About these data: all values are estimated by a machine-learned model of the named method and are neither calculated nor measured. Some random noise has been added.

Property: segregation energy (energy change on moving the dopant from inside the semiconductor to its most stable interface site); system: the Nb_i defect in the interfacial region of Pb/Si (111) (remark: an idealized interface); ML-estimated r²SCAN value: -1.0 eV.
For the Cr interstitial in the interfacial region of PtGe₂/Ge (111) (remark: an idealized interface), the interface segregation energy (lowest-energy interface site minus semiconductor bulk site) expected from ML-estimated r²SCAN is -1.94 eV.
When an extra Co atom between lattice sites at the interface that Si (111) forms with PtGa₂ (remark: an idealized interface) is treated with ML-estimated r²SCAN, the minimum segregation energy (interface minus semiconductor interior, at the most favourable site) is -2.0 eV.
Result for Bi at a site normally held by Si at the interface of Zr₅Si₃ on Si (111) (remark: an idealized interface), ML-estimated r²SCAN level, solute segregation energy (energy with the dopant at its preferred interface site less that with it in the semiconductor): about -0.5 eV.
The entry for the F interstitial sitting between the Nb₃Ge (A15) film and the Ge (110) surface (remark: an idealized interface) records the ML-estimated r²SCAN segregation energy (best interface site versus semiconductor bulk, negative values favour pile-up) as -0.9 eV.
Based on ML-estimated r²SCAN, the segregation energy (minimum dopant energy over interface sites minus its energy within the semiconductor) for a single S interstitial placed at the a-Al₂O₃-on-Si₃Ge (001) interface (remark: an idealized interface; a learned potential made the glass) is estimated at about -0.3 eV.
In the case of N at a site normally held by Si at the buried interface of TaNi₂Ga-covered Si (110) (remark: an idealized interface), the bulk-to-interface transfer energy (dopant energy at the best interface site minus that in the semiconductor) from ML-estimated r²SCAN is about -2.18 eV.
Q: What is the ML-estimated r²SCAN interfacial dopant segregation energy for an interface between a-Mg₀.₈Al₀.₂O₁.₁ and Si (100) containing vanadium at an interstitial site (remark: an idealized interface; a learned potential made the glass)? A: 0.3 eV.
In the case of Os on SiGe (100) with an interstitial Cr atom at the interface (remark: an idealized interface), the segregation energy (minimum dopant energy over interface sites minus its energy within the semiconductor) from ML-estimated r²SCAN is -1.56 eV.
[ML-estimated r²SCAN] The energy of segregation (dopant at the optimal interface site minus dopant in the semiconductor) for one Li atom in an interstitial position sitting between the CaGe₂ film and the Si (111) surface (remark: an idealized interface) is about -0.12 eV.
Method: ML-estimated r²SCAN; property: segregation energy (best interface site versus semiconductor bulk, negative values favour pile-up); structure: Zn at an interstitial site at the plane of contact between MoN and Si (110) (remark: an idealized interface); value: about -1.5 eV.
